Values estimated by a neural network (not calculations):

Task: estimate the ML-r2SCAN+U result for Cu2Ni3O8 (C2/m).
Answer: 11 component of the elastic stiffness tensor in Voigt notation 274 GPa